Output of a DFT surrogate for possibly hypothetical materials (not calculations).

V9Fe4Ge3Rh16 (No. 12) was studied in ML-r²SCAN, where its estimated energy band gap equals 0.00 eV.

Within ML-r2SCAN+rVV10, Nb(110) on Ni2Si(100) (Co2Si structure) (remark: this method failed a lab check) is found to have an interface separation energy of 4.33 J/m^2.

Within ML-r2SCAN+rVV10, a HfC(100)/As2S3(010) junction (remark: this method failed a lab check) is found to have a work of separation per unit area of 0.61 J/m^2.

the amorphous ZrO2/largely disordered TcRu interface, with 2 interfacial O atoms per nm² was studied in ML-r²SCAN (remark: a learned potential made the glass; this method failed a lab check), where its Φm,eff equals 4.47 eV.

Within ML-r²SCAN, BaSr on amorphous HfO2 (remark: a learned potential made the glass) is found to have a W_sep (unrelaxed) of 2.41 J/m^2.

the CrSn2(101) surface (No. 142) was studied in ML-r²SCAN, where its surface energy σ equals 0.72 J/m^2.

Within ML-r²SCAN, CoPd6Cd (C2/m) is found to have a K0 of 166 GPa.

Within ML-r²SCAN, Mg4ZnTa3N8 (No. 166) is found to have an estimated energy band gap of 0.00 eV.